Approximate values from a learned model for materials that may not exist.

hexagonal CoFeO3 (P6_3cm)
functional: ML-r²SCAN+U, with HSE06's ε∞
static dielectric constant κ: 14.9

a-Mg-Si-O (cation ratio Mg:Si = 56:44)
functional: ML-r²SCAN+rVV10
remark: a learned potential made the glass
formation energy: -3.00 eV atom⁻¹

orthorhombic Pa2RaS6 (Pmm2)
functional: ML-r²SCAN+rVV10, averaged at 300 K
average hole effective mass: 0.93 m₀

amorphous Zn51In32Ga17 oxide
functional: ML-r²SCAN+rVV10
remark: a learned potential made the glass
Young's modulus (Y): 100 GPa

tetragonal AgRbS (I4/mmm), sulfur-site fluorine
functional: ML-r²SCAN+rVV10 with HSE06 band edges
remark: further charges may be stable
transition level ε(1+/0) measured from the VBM: 1.52 eV

(001)-oriented orthorhombic As3Rb2Rh4Sn surface (Amm2)
functional: ML-RPBE
ΔE_CO* (RPBE): -0.33 eV

GeTe2 (I41/a)
functional: ML-HSE
estimated energy band gap: 0.95 eV

orthorhombic Sc2Se3 (Fddd), scandium-site magnesium, at the chemical potential limit most favorable to the defect
functional: ML-r²SCAN with HSE06 band edges
remark: further charges may be stable
formation energy with the Fermi level at midgap: 0.22 eV

interface between Sb3Hf and HfSiO4
functional: ML-r²SCAN
remark: a learned potential made the glass; this method failed a lab check
EWF: 4.53 eV

amorphous Si71Ti29 oxynitride with 10% N
functional: ML-r²SCAN+rVV10
remark: a learned potential made the glass
Young's modulus (Y): 80 GPa

rhombohedral KN4Zr3 (R-3m)
functional: ML-r²SCAN
bulk modulus: 160 GPa

a-Si-Mg-K-Zn-O (cation ratio Si:Mg:K:Zn = 50:26:14:10)
functional: ML-r²SCAN+rVV10
remark: a learned potential made the glass
dens.: 2.69 g cm⁻³

(001)-oriented tetragonal Fe3Rh4 surface (I4/mmm)
functional: an ML model of the study of adsorption in HSE06 (starting from r²SCAN's structures)
ΔE_ads(OH) at the HSE06 level: 0.10 eV

(201)-oriented cubic BiO8Pt6 surface (Pm-3)
functional: ML-r²SCAN
OOH adsorption energy using the regularized-restored SCAN (r²SCAN) functional: 3.30 eV

cubic Pd(111)/cubic LiZn(111)
functional: ML-r²SCAN+rVV10
remark: this method failed a lab check
ideal work of separation: 2.95 J/m2

monoclinic Ca5S4Se (C2/m), selenium-site germanium, at the chemical potential limit most favorable to the defect
functional: ML-r²SCAN with HSE06 band edges
remark: further charges may be stable
formation energy with the Fermi level at midgap: 1.97 eV